Estimates from a network trained on simulations for real and hypothetical materials (not calculations):

We ran ML-r2SCAN+rVV10 on the MoS3 homobilayer (remark: this method failed a lab check) and found that its interlayer separation energy is 0.316 J/m^2.
We ran ML-r²SCAN on tetragonal InBa2O3Br (P4/nmm) (remark: without LO-TO splitting) and found that its highest phonon wavenumber at q = 0 (without LO–TO splitting) is 583 cm⁻¹.
When the interface between RhPb and 6H-SiC(0001) is calculated with ML-r²SCAN, the interface energy is 0.89 J/m^2.
When the (110) surface of FeGa4 (Im-3m) is calculated with ML-r²SCAN, the *HCOO adsorption energy ΔE from r2SCAN is -2.07 eV.